Estimates for ideal, clean interfaces

## Ge₂As₂Te₅ (0001)/RbBr (100) stack
ML-estimated r2SCAN+rVV10 results
separation work: 0.2 J/m^2

## TiTe₂ (0001)/CaSc₂O₄ (001) stack
ML-estimated r2SCAN+rVV10 results
remark: this method failed a lab check: work of separation
separation work: 0.4 J/m^2

## interface between Zr (0001) and 4H-structured SiC (11−20)
ML-estimated r2SCAN+rVV10 results
remark: this method failed its lab check
ideal work of separation (W_sep): 4.2 J/m^2

## R-3m CuAlO2(01-12) on P21/c SrBiO3(010)
ML-estimated r2SCAN+rVV10 results
separation work: 1.6 J/m^2

## SrNbO₃ (100)/LaInO₃ (100) stack
ML-estimated r2SCAN+rVV10 results
remark: this method failed a lab check: work of separation
separation work: 2.8 J/m^2

## Pm-3m TiRu(110) on P213 CoSi(100)
ML-estimated r2SCAN+rVV10 results
separation work: 4.6 J/m^2

## interface between Ag (111) and CaWO₄ (112)
ML-estimated r2SCAN+rVV10 results
remark: this method failed a lab check: a work of adhesion's change between two substrates
ideal work of separation (W_sep): 0.6 J/m^2

## I4/mcm Pt3Ge(101) on Im-3m Mo(110)
ML-estimated r2SCAN+rVV10 results
separation work: 4.6 J/m^2

## TmIn₃ (100)/BeO (11-20) stack
ML-estimated r2SCAN+rVV10 results
remark: this method failed a lab check: work of separation
separation work: 0.9 J/m^2

## Nb₂AlC (0001)/Nb₃Ge (111) stack
ML-estimated r2SCAN+rVV10 results
separation work: 4 J/m^2

## ZrSi₂ (001)/TmAu (110) stack
ML-estimated r2SCAN+rVV10 results
separation work: 2.6 J/m^2

## Im-3m Ir3Ge7(100) on Fm-3m PaAs(100)
ML-estimated r2SCAN+rVV10 results
separation work: 2.1 J/m^2

## CoSi (111)/YbIn (111) stack
ML-estimated r2SCAN+rVV10 results
separation work: 2.8 J/m^2

## TaIr₃ (110)/Na₃OCl (110) stack
ML-estimated r2SCAN+rVV10 results
remark: this method failed a lab check: work of separation
separation work: 1.5 J/m^2

## P63/mmc Tb(0001) on R-3m RbLaS2(0001)
ML-estimated r2SCAN+rVV10 results
remark: this method failed a lab check: work of separation
separation work: 0 J/m^2

## P63/mmc MoS2(0001) on P-6m2 InSe(0001)
ML-estimated r2SCAN+rVV10 results
separation work: 0.3 J/m^2

## SiC₂N₄ (100)/SrCaSi (100) stack
ML-estimated r2SCAN+rVV10 results
separation work: 1.6 J/m^2

## hexagonal YSi₂ (11-20)/YPt₃ (100) stack
ML-estimated r2SCAN+rVV10 results
separation work: 3.9 J/m^2

## Ti₃AlN (100)/Ac (111) stack
ML-estimated r2SCAN+rVV10 results
separation work: 2 J/m^2

## OsAl₂ (001)/t-ZrO₂ (101) stack
ML-estimated r2SCAN+rVV10 results
separation work: 1.9 J/m^2

## Cs₂P₃ (111)/Li₂S (111) stack
ML-estimated r2SCAN+rVV10 results
separation work: 0.3 J/m^2

## Ti₂AlC (0001)/Hf₂Si (101) stack
ML-estimated r2SCAN+rVV10 results
separation work: 3.8 J/m^2

## Re (10-10)/Zr₂Si (101) stack
ML-estimated r2SCAN+rVV10 results
separation work: 4.3 J/m^2

## BeS (110)/KLuS₂ (0001) stack
ML-estimated r2SCAN+rVV10 results
separation work: 0.2 J/m^2